# Surrogate-model predictions for possibly hypothetical materials (not calculations)

With ML-r²SCAN+rVV10, we obtain for MgBi3 in C2/m a Pugh's ratio B/G of 3.74.
With ML-r²SCAN, we obtain for a neutral vacant Fe site in VFeSi in Pnma (Fe-rich conditions) an unrelaxed formation energy E_f of 1.92 eV.
Calculations on Ba2PdTi2 in C2/c with ML-r²SCAN yield a largest intraband plasma frequency of 1.99 eV.
With ML-r²SCAN, against HSE06's band edges, we obtain for the Cl interstitial in Ag2KAsSe4 in I-4 a deepest defect energy level (above the VBM or below the CBM, whichever is closer) of 0.281 eV.